# Estimates from a network trained on simulations for materials that may not exist (not first-principles results)

We ran ML-r²SCAN+rVV10 on Y$_{6}$Ac$_{5}$Se (space group C2/m, no. 12) and found that its interband ε2 (1.5 eV) is 24.3.